Surrogate-model predictions

{"formula": "Rh2P(110) with a ScNi2(110) overlayer", "xc": "ML-r2SCAN+rVV10", "W_sep [J m-2]": 4.13}
{"formula": "RhTe(10-10) with a B13C2(01-12) overlayer", "xc": "ML-r2SCAN+rVV10", "W_sep [J m-2]": 2.16}